compound, functional, remark, n-type SBH [eV]
single-layer GaS contacted by TiN(110), ML-r2SCAN+rVV10 with HSE06 band edges, this method failed a lab check, 0.87